Approximate values from a learned model for possibly hypothetical materials

Within ML-r2SCAN shifted to the HSE06 gap, RbKTiO₃ (P2₁/m) is found to have an estimated excess of the optical onset over the energy gap of 0.10 eV.